ML-r2SCANh gives Zr$_{3}$O$_{3}$N$_{2}$ (space group No. 63) a high-frequency dielectric constant of 5.11.
ML-r2SCAN and r2SCAN+rVV10 predicts that ordered ZnTe$_{0.2}$Se$_{0.8}$ (space group No. 119) has a high-frequency dielectric constant of 6.71.
ML-r2SCAN predicts that Tb(LiCO$_{2}$)$_{3}$ (space group No. 160) has a high-frequency dielectric constant of 2.95.
ML-HSE06 predicts that Ba$_{3}$PbTa$_{2}$O$_{9}$ (space group No. 176) has a high-frequency dielectric constant of 4.04.
ML-HSE06, on the structure from r2SCAN+U gives Ba7PbCu16O24 (space group Pmmm) a high-frequency dielectric constant of 4.97.
ML-r2SCAN predicts that BaCuSeCl (space group No. 129) has an optical dielectric constant calculated with r2SCAN of 5.44.
ML-HSE06, on the structure from r2SCAN+U gives Sr$_{2}$Pb$_{2}$CuFeO$_{6}$ (space group No. 30) an electronic contribution to the relative permittivity at the HSE06 level of 5.24.
ML-r2SCAN predicts that Zn$_{2}$GaAlS$_{5}$ (space group No. 11) has a high-frequency dielectric constant of 5.19.
ML-HSEsol predicts that RbAgTi4Te2S20 (space group P1) has a high-frequency dielectric constant of 6.55.
ML-r2SCAN gives Na2C2O4N8·3H2O (space group C2) a high-frequency dielectric constant of 2.72.
ML-HSE06 gives YSc$_{2}$BS$_{2}$O$_{4}$ (space group No. 2) a high-frequency dielectric constant of 4.63.
ML-HSE06 gives Ra$_{6}$TeS$_{5}$ (space group No. 12) a high-frequency dielectric constant of 4.45.
ML-HSE06 predicts that BaIn$_{2}$Te$_{2}$Se$_{2}$ (space group No. 66) has a high-frequency dielectric constant of 6.27.
ML-HSE06, on the structure from r2SCAN+U predicts that Mn3WO6 (space group R-3) has a high-frequency dielectric constant of 4.78.
ML-r2SCAN gives ordered Mg$_{0.5}$Zn$_{0.5}$O (space group No. 1) a high-frequency dielectric constant of 3.39.
ML-r2SCAN and HSE06 gives CdZn$_{2}$S$_{3}$ (space group No. 36) a high-frequency dielectric constant of 5.17.